Estimated by a model fitted to DFT

We ran ML-predicted HSE06 on a nearest-neighbor pair of S substituting for As and Hf substituting for Ga in zinc-blende GaAs (space group F-43m) and found that its stabilization energy of the pair in Hf_Ga(+1) + S_As(+1) → Hf_Ga–S_As(+2) is -0.32 eV.
When W replacing a Ge atom beside Ag on the Si site in zinc-blende SiGe (an ordered alloy) is calculated with ML-predicted HSE06, the association energy for Ag_Si(-1) + W_Ge(+1) → Ag_Si–W_Ge(0) is 1.66 eV.
We ran estimated HSE06 on a single W atom replacing Hf immediately neighbouring Re on the Zr sublattice in Hf0.5Zr0.5O2 in hafnia's polar orthorhombic form, with Hf and Zr in alternate (001) planes and found that its binding energy for Re_Zr(+1) + W_Hf(+1) → Re_Zr–W_Hf(+2) is 0.12 eV.
When substitutional Fe on the Zn site in the first coordination shell of C substituting for Se in zinc-blende ZnSe (space group F-43m) is calculated with ML-predicted HSE06, the fixed-charge binding energy (q = 0) is 0.69 eV.